Surrogate-model predictions

Calculations on the hexagonal Ti3Se4 (10-10)/rhombohedral RbDyS2 (0001) interface with ML-r2SCAN+rVV10 (remark: this method failed a lab check: work of separation) yield a work of separation per unit area of 0.65 J m-2.